Surrogate-model predictions

surrogate r²SCAN+rVV10 predicts that Pm-3n Nb3Sn(110) on P63/mmc Nb2AlC(0001) has a work of separation of 4.43 J/m2.

surrogate r²SCAN+rVV10 gives the cubic TiRu(100)/trigonal BaZnO₂(011̄2) interface (remark: this method failed a lab check: work of separation) a work of separation of 2.57 J/m2.

surrogate r²SCAN+rVV10 predicts that the cubic Cu(110)/rhombohedral RbSmO₂(0001) interface (remark: this method failed a lab check: work of separation) has a work of separation of 0.44 J/m2.

surrogate r²SCAN+rVV10 predicts that the cubic Pd(100)/tetragonal Bi₂O₂Se(112) interface (remark: this method failed a lab check: work of separation) has a work of separation of 1.82 J/m2.

surrogate r²SCAN+rVV10 gives I4/mcm Co2B(110) on I4/mmm Sr4P2O(001) (remark: this method failed a lab check: work of separation) a work of separation of 1.87 J/m2.

surrogate r²SCAN+rVV10 gives the tetragonal ZnGa₂Te₄(100)/orthorhombic SrZrO₃(010) interface a work of separation of 0.44 J/m2.

surrogate r²SCAN+rVV10 predicts that the tetragonal V₃B₂(110)/cubic SrTl(100) interface has a work of separation of 2.62 J/m2.

surrogate r²SCAN+rVV10 predicts that the cubic BaSnO₃(110)/cubic TiPtGe(100) interface has a work of separation of 2.53 J/m2.

surrogate r²SCAN+rVV10 predicts that the cubic Cu(110)/orthorhombic Ni₂Si(001) interface has a work of separation of 4.16 J/m2.

surrogate r²SCAN+rVV10 predicts that Pm-3m ScPd3(111) on Pm-3m VTc(111) has a work of separation of 3.59 J/m2.

surrogate r²SCAN+rVV10 predicts that the tetragonal Ti₅Si₄(001)/cubic Rh(110) interface has a work of separation of 5.31 J/m2.

surrogate r²SCAN+rVV10 gives the tetragonal Ni₃P(110)/rhombohedral NiS(112̄0) interface a work of separation of 1.79 J/m2.

surrogate r²SCAN+rVV10 predicts that the cubic Au(111)/cubic ThGe(100) interface has a work of separation of 2.28 J/m2.

surrogate r²SCAN+rVV10 predicts that the tetragonal Ti₄O₅(100)/tetragonal MoSi₂(001) interface has a work of separation of 2.62 J/m2.

surrogate r²SCAN+rVV10 gives I-42d ZnGeP2(100) on Fm-3m NaCl(100) a work of separation of 0.25 J/m2.

surrogate r²SCAN+rVV10 predicts that Hf(0001) deposited on Hf-terminated SrHfO₃(101) (orthorhombic perovskite structure) (remark: this method failed a lab check: a work of adhesion's change between two substrates) has a work of separation of 1.98 J/m2.

surrogate r²SCAN+rVV10 gives the orthorhombic Cu₃Al(021)/orthorhombic Y₃Ge₄(001) interface a work of separation of 2.16 J/m2.

surrogate r²SCAN+rVV10 gives the cubic CsF(100)/cubic SrTe(100) interface a work of separation of 0.46 J/m2.

surrogate r²SCAN+rVV10 predicts that the orthorhombic ZrSi(010)/rhombohedral Bi₂Se₃(0001) interface (remark: this method failed a lab check: work of separation) has a work of separation of 0.4 J/m2.

surrogate r²SCAN+rVV10 gives the cubic ZrIr₃(100)/cubic PtP₂(110) interface (remark: this method failed a lab check: work of separation) a work of separation of 4.25 J/m2.

surrogate r²SCAN+rVV10 predicts that P63/mmc Ti(10-10) on Pm-3m SrTiO3(110) (remark: this method failed a lab check: work of separation) has a work of separation of 2.83 J/m2.

surrogate r²SCAN+rVV10 predicts that the cubic Cu₃Au(100)/cubic ErMg(111) interface has a work of separation of 3.12 J/m2.

surrogate r²SCAN+rVV10 predicts that the cubic MgPd(111)/tetragonal PdHg(110) interface has a work of separation of 2.41 J/m2.

surrogate r²SCAN+rVV10 predicts that Fd-3m YPt2(110) on Pm-3m NbIr3(110) has a work of separation of 4.78 J/m2.